compound & symmetry & case & functional & remark & result \\
\hline
cation-ordered wurtzite WZn3N4 & - & Pr_Zn defect & ML-HSE & further charges may be stable; 4f levels left out & Ec − ε(0/−1) 0.31 eV \\
CoSr2F6 & I4/mmm, No. 139 & - & ML-r2SCAN+U & - & ΘCW -167 K \\